ML-DFT (r2SCAN) predicts that the boron–chromium anti-site defect pair in tetragonal B2 Cr5 (space group P4/mbm) (charge: 0) has a swap energy ΔE_swap for two nearby atoms of 3.69 eV.